At the ML-r²SCAN level, ScAl2N3 (space group P63mc) shows a density of 3.4 g/cm³.

At the ML-HSE level, Ba$_{2}$MgC$_{6}$O$_{6}$N$_{6}$ (space group R$\bar{3}$, no. 148) shows a density of 3.8 g/cm³.